compound & functional & remark & electron barrier [eV] \\
\hline
platinum(110)–ML germanium selenide interface & ML-r²SCAN+rVV10 with HSE06 band edges & this method failed a lab check & 0.9 \\
aluminum(111)–ML platinum disulfide interface & ML-r²SCAN+rVV10 with HSE06 band edges & this method failed a lab check & 1.0 \\